Estimated by a model fitted to DFT

A Na_i interstitial beside a Mg_Ge substitution in α-quartz GeO2 was studied in estimated HSE06, where its binding energy (positive if they attract) (Fermi level at the host's own trapped hole's level) equals -0.52 eV.